Estimates from a network trained on simulations for known or invented materials.

With ML-r²SCAN, we obtain for a Mo3Ti3B4(1 2 0) slab in Amm2, No. 38 a work function φ of 4.35 eV.